Values estimated by a neural network for real and hypothetical materials:

Crystal, Space group, Functional, Valence-band hole effective mass [mₑ]
Hf7TiC4N16, P3m1, ML-r2SCAN, 1.80